Estimated by a model fitted to DFT

When Al_Hf–Na_Hf in o-hafnium dioxide (space group Pca2_1) is calculated with ML-predicted HSE, the binding energy (positive if they attract) (Fermi level at the host's own trapped hole's level) is 0.79 eV.

We ran ML-predicted HSE on interstitial C next to interstitial Co in α-Al2O3 (space group R-3c) and found that its binding energy (positive if they attract) (C_i(-2) + Co_i(0) → C_i–Co_i(-2)) is 1.45 eV.